Estimates from a network trained on simulations for known or invented materials (not first-principles results):

We ran ML-r2SCAN meta-GGA on amorphous Si72Y14Mg14 oxynitride with 37% N (remark: a learned potential made the glass) and found that its formation energy is -2.3 eV/atom.
We ran ML-r2SCAN meta-GGA on amorphous Si86Mg14 oxide (remark: a learned potential made the glass) and found that its formation energy is -2.9 eV/atom.
We ran ML-r2SCAN meta-GGA on amorphous La69As31 oxynitride with 12% N (remark: a learned potential made the glass) and found that its formation energy is -2.9 eV/atom.
We ran ML-r2SCAN meta-GGA on amorphous SiO$_2$–Sc$_2$O$_3$–TiO$_2$ (75.9 mol% SiO$_2$, 20.5 mol% Sc$_2$O$_3$, 3.6 mol% TiO$_2$) (remark: a learned potential made the glass) and found that its formation energy is -3.2 eV/atom.
When amorphous Si16Ga16Ge16Te23S29 is calculated with ML-r2SCAN+D3 (remark: a learned potential made the glass), the formation energy is -0.3 eV/atom.
We ran ML-r2SCAN meta-GGA on amorphous Si$_{0.57}$Al$_{0.31}$Sr$_{0.12}$O$_{1.41}$N$_{0.21}$ (remark: a learned potential made the glass) and found that its formation energy is -2.8 eV/atom.
We ran ML-r2SCAN+D3 on amorphous Te$_{64}$Se$_{16}$Ge$_{13}$Sb$_7$ (remark: a learned potential made the glass) and found that its formation energy is 0.0 eV/atom.
When amorphous As56Y40Ti4 oxynitride with 39% N is calculated with ML-r2SCAN meta-GGA (remark: a learned potential made the glass), the formation energy is -2.0 eV/atom.
We ran ML-r2SCAN meta-GGA on amorphous SrO–Ga$_2$O$_3$–Al$_2$O$_3$ (69.3 mol% SrO, 28.8 mol% Ga$_2$O$_3$, 2 mol% Al$_2$O$_3$) (remark: a learned potential made the glass) and found that its formation energy is -2.7 eV/atom.
We ran ML-r2SCAN meta-GGA on amorphous SrO–SiO$_2$–Al$_2$O$_3$ (41.7 mol% SrO, 39.3 mol% SiO$_2$, 19 mol% Al$_2$O$_3$) (remark: a learned potential made the glass) and found that its formation energy is -3.2 eV/atom.
We ran ML-r2SCAN+D3 on amorphous Te$_{73}$As$_{17}$Ga$_{10}$ (remark: a learned potential made the glass) and found that its formation energy is 0.0 eV/atom.
When amorphous Mg59Sb41 oxynitride with 12% N is calculated with ML-r2SCAN meta-GGA (remark: a learned potential made the glass), the formation energy is -2.1 eV/atom.
We ran ML-r2SCAN meta-GGA on amorphous SiO$_2$–Al$_2$O$_3$–La$_2$O$_3$ (85.7 mol% SiO$_2$, 13.1 mol% Al$_2$O$_3$, 1.1 mol% La$_2$O$_3$) (remark: a learned potential made the glass) and found that its formation energy is -3.0 eV/atom.
We ran ML-r2SCAN meta-GGA on amorphous SiO$_2$–Ta$_2$O$_5$–Y$_2$O$_3$ (80.2 mol% SiO$_2$, 13.8 mol% Ta$_2$O$_5$, 6 mol% Y$_2$O$_3$) (remark: a learned potential made the glass) and found that its formation energy is -3.0 eV/atom.
When amorphous Si89La7Ti4 oxide is calculated with ML-r2SCAN meta-GGA (remark: a learned potential made the glass), the formation energy is -3.0 eV/atom.
When amorphous S$_{47}$Si$_{31}$Ge$_{22}$ is calculated with ML-r2SCAN+D3 (remark: a learned potential made the glass), the formation energy is -0.3 eV/atom.
We ran ML-r2SCAN meta-GGA on amorphous Ti55Si45 oxynitride with 40% N (remark: a learned potential made the glass) and found that its formation energy is -2.1 eV/atom.
We ran ML-r2SCAN+D3 on amorphous As11Sb15Se74 (remark: a learned potential made the glass) and found that its formation energy is 0.0 eV/atom.
We ran ML-r2SCAN meta-GGA on amorphous Al$_2$O$_3$–SiO$_2$–TiO$_2$ (34.2 mol% Al$_2$O$_3$, 55 mol% SiO$_2$, 10.7 mol% TiO$_2$) (remark: a learned potential made the glass) and found that its formation energy is -3.0 eV/atom.
We ran ML-r2SCAN meta-GGA on amorphous As83Sc17 oxynitride with 27% N (remark: a learned potential made the glass) and found that its formation energy is -1.7 eV/atom.
We ran ML-r2SCAN meta-GGA on amorphous SiO$_2$-Ta$_2$O$_5$-TiO$_2$ (molar ratio 82.2:8.1:9.7) (remark: a learned potential made the glass) and found that its formation energy is -2.9 eV/atom.
When amorphous Mg52La28Si20 oxide is calculated with ML-r2SCAN meta-GGA (remark: a learned potential made the glass), the formation energy is -3.2 eV/atom.
We ran ML-r2SCAN meta-GGA on amorphous silicon yttrium titanium oxynitride (Si0.72Y0.23Ti0.05O1.371N0.343) (remark: a learned potential made the glass) and found that its formation energy is -2.7 eV/atom.
When amorphous Ga$_2$O$_3$-Y$_2$O$_3$ (molar ratio 80:20) is calculated with ML-r2SCAN meta-GGA (remark: a learned potential made the glass), the formation energy is -2.5 eV/atom.